Surrogate-model predictions for materials that may not exist (not calculations):

When tetragonal FePt (001) on a cubic ZnS (110) substrate is calculated with ML-r2SCAN+rVV10 with HSE06 band edges (remark: this method failed a lab check), the electron barrier is 1.16 eV.
We ran ML-r²SCAN on CaS2O6 (space group No. 146) and found that its electronic permittivity is 2.21.
We ran ML-r²SCAN on V and Se on each other's sites in V3Se4 (space group R-3) (charge: 0) and found that its energy to exchange two nearby atoms is 6.80 eV.
When non-crystalline Te43Ge34Sb17Sn6 is calculated with ML-r²SCAN (remark: a learned potential made the glass), the static dielectric constant is 38.2.
When Mn2Co4Ga (space group No. 194) is calculated with ML-r²SCAN, the energy of formation is -0.09 eV/atom.
When C3In3N (space group Fd-3m) is calculated with ML-r²SCAN, the plasma frequency is 2.81 eV.
When Ga6SbIO14Cl2 (space group No. 12) is calculated with ML-r²SCAN, the energy of formation is -1.57 eV/atom.
When a-Fe54K25Zr21 is calculated with ML-r²SCAN (remark: a learned potential made the glass; the modulus is about 15% above a fully relaxed glass's), the Young's modulus is 34.9 GPa.
We ran ML-HSE on non-crystalline Se54Ge17Sb15Te14 (remark: a learned potential made the glass) and found that its predicted gap without tail states is 1.97 eV.
When non-crystalline SrO-Ga2O3-In2O3 (molar ratio 66.7:22:11.3) is calculated with ML-r2SCAN+rVV10 (remark: a learned potential made the glass), the formation energy is -2.49 eV/atom.
We ran ML-r2SCAN+rVV10 on non-crystalline Sc2O3-doped Y2O3 (8 mol% Sc2O3) (remark: a learned potential made the glass) and found that its Young's modulus is 113 GPa.
When non-crystalline In2O3-WO3-ZrO2 (molar ratio 55:23.3:21.7) is calculated with ML-r2SCAN+rVV10 (remark: a learned potential made the glass), the density is 6.75 g/cm³.